A fitted model's guesses for possibly hypothetical materials (not first-principles results):

Crystal & Space group & Case & Method & Remark & Result \\
\hline
Mg2Ti3O8 & P63mc & interstitial H & ML-r2SCAN with HSE06 band edges & further charges may be stable & (1+/0) CTL above the VBM 3.74 eV \\
Cs$_{2}$Ti$_{2}$Sn$_{3}$S$_{13}$ & No. 114 & - & ML-r2SCAN+rVV10 & - & shear modulus G 11.1 GPa \\
HgAl$_{2}$S$_{4}$ & No. 82 & (132) surface plane & ML-r2SCAN+rVV10 & - & VBM depth below vacuum 6.46 eV \\
Ni2Te & Cmcm & (011) surface & ML-r²SCAN & - & vacuum work function 4.48 eV \\
amorphous Ga0.8Si0.2O1.16N0.29 on monolayer MoS2 & - & - & ML-r2SCAN with hybrid band edges & a learned potential made the glass; this method failed a lab check & electron tunneling barrier 0.55 eV \\
Pd$_{2}$Ge/germanium(111) & - & - & ML-r²SCAN & - & interfacial energy σ 0.67 J m⁻² \\
YMg$_{2}$Zn$_{4}$ & No. 71 & - & ML-r²SCAN & - & ħω_p 5.30 eV \\
Ba$_{3}$AlS$_{4}$Cl & No. 62 & - & ML-r2SCAN+rVV10 & - & effective mass of a hole (m*$_{h}$) 1.85 m0 \\
melt-quenched amorphous Ta$_{2}$O$_{5}$-HfO$_{2}$-Al$_{2}$O$_{3}$ (molar ratio 36.4:57.1:6.4) & - & - & ML-r²SCAN & a learned potential made the glass & dielectric constant κ (static) 17.2 \\
amorphous W77Mo23 & - & - & ML-r²SCAN & a learned potential made the glass; the modulus is about 15% above a fully relaxed glass's & modulus of elasticity in tension 219 GPa \\
Lu3Hf on amorphous ZrO2 & - & - & ML-r²SCAN & a learned potential made the glass & unrelaxed W$_{sep}$ 4.86 J m⁻² \\
NaInP$_{2}$ & No. 113 & - & an ML model of an optimally tuned hybrid with spin-orbit coupling & - & estimated band-gap energy 1.83 eV \\
RbKCeF$_{6}$ & No. 163 & - & ML-r²SCAN & - & effective mass of a hole (m*$_{h}$) 30.2 m0 \\
BiTe & No. 187 & Bi and Te on each other's sites, charge: 0 & ML-r2SCAN+rVV10 & - & energy required to interchange two atoms on nearby lattice sites 0.12 eV \\
BaHfLa$_{2}$In$_{4}$ & No. 166 & - & ML-r²SCAN & - & shear modulus G 19.3 GPa \\
SbCoO4 & I41/amd & - & ML-r²SCAN & without LO-TO splitting & maximum zone-center phonon frequency (no LO-TO splitting) 795 1/cm \\
La$_{2}$Th$_{3}$ScP$_{2}$NO$_{6}$ & No. 1 & - & ML-r²SCAN & - & electron band mass 1.01 m0 \\
tantalum monoboride/zinc telluride (001) & - & - & ML-r²SCAN & - & interfacial energy σ 2.13 J m⁻² \\
C5H6ScClN2O4 & P-1 & - & ML-r2SCAN+rVV10 & - & electron band mass 8.5 m0 \\
Sc$_{2}$CS & No. 12 & (101) surface plane & ML-r²SCAN & - & vacuum work function 3.89 eV \\
Cu2Ga2Te3Se & C2 & - & ML-HSE & - & estimated band-gap energy 1.35 eV \\
Zr$_{2}$CdZn$_{2}$ & No. 127 & - & ML-r²SCAN & - & estimated band-gap energy 0.00 eV \\
HoZn$_{2}$RhO$_{5}$ & No. 62 & - & ML-r2SCAN+rVV10 & - & shear modulus G 59 GPa \\
tau-Sc$_{2}$Ni$_{21}$B$_{6}$ & - & (111) surface plane & ML-RPBE & - & E$_{ads}$(H) from RPBE -0.58 eV \\